Properties predicted by machine learning for known or invented materials.

1. Ni (space group Fm-3m), dilute Ag solute: ML-DFT (r2SCAN) dissolution energy from the elemental solute 1.27 eV
2. junction between β-In$_{0.5}$Al$_{0.5}$GaO$_{3}$ and β-Ga$_{1.75}$In$_{0.25}$O$_{3}$, coherently strained to (−201)-oriented β-Ga$_{2}$O$_{3}$: an ML model of a dielectric-dependent hybrid with spin–orbit coupling (remark: this method failed a lab check) VBM of the first layer relative to the second layer 0.27 eV
3. a-Sc$_{0.8}$Ba$_{0.2}$O$_{1.02}$N$_{0.25}$ in contact with monolayer WSe$_{2}$: ML-r2SCAN with hybrid band edges (remark: a learned potential made the glass; this method failed a lab check) electron barrier height 2.41 eV
4. TiCoSn (space group F-43m), (331) surface: ML-DFT (r2SCAN) work function 4.17 eV
5. (001)-oriented Cu$_{3}$Al surface (space group No. 139): ML-DFT (r2SCAN) work function 4.44 eV
6. YHf$_{10}$Sc$_{2}$N$_{15}$ (space group No. 45): ML-DFT (r2SCAN) shear modulus of elasticity 152 GPa
7. MoRu/a-HfSiO$_{4}$ interface, interfacial oxygen 7 nm⁻²: ML-DFT (r2SCAN) (remark: a learned potential made the glass; this method failed a lab check) Φ$_{m}$,eff 5.17 eV
8. Al$_{3}$Si (space group No. 86), Si and Al on each other's sites, charge: 0: ML-DFT (r2SCAN) antisite pair formation energy (nearby sites) 0.71 eV
9. amorphous boron-phosphorus-carbon-hydrogen (13 at.% B, 28 at.% P, 21 at.% C and 38 at.% H, mass density 1.775 g cm⁻³): ML-r2SCAN+rVV10 (remark: a learned potential made the glass) Young's modulus 65 GPa
10. amorphous antimony-tellurium-selenium (23 at.% Sb, 32 at.% Te and 45 at.% Se): ML-r2SCAN+D3 (remark: a learned potential made the glass) predicted E$_{g}$ excluding tail states 0.95 eV
11. Ca$_{3}$V$_{2}$O$_{8}$ (space group No. 14): ML-hybrid DFT (HSE06) predicted E$_{gap}$ 5.25 eV
12. Rb$_{2}$ScPaSe$_{4}$ (space group No. 10): ML-HSE06+D3 predicted E$_{gap}$ 0.00 eV
13. ZrRe (space group Pm-3m): ML-PBEsol with spin–orbit coupling intrinsic resistivity at 300 K 7.3 μΩ cm
14. (110)-oriented CuCdAlTe$_{3}$ surface (space group No. 20): ML-DFT (r2SCAN) surface energy γ 0.33 J m⁻²
15. C$_{5}$H$_{11}$ClN$_{4}$O (space group No. 4): ML-r2SCAN+rVV10 hole effective mass 8.5 m_0
16. Bi$_{2}$GeO$_{5}$ (space group No. 36), substitutional Dy impurity at the Bi site (Dy$_{\mathrm{Bi}}$), in the growth that favours it most: ML-r2SCAN with HSE06 band edges (remark: further charges may be stable) defect formation energy with E$_{F}$ halfway between the VBM and CBM 0.47 eV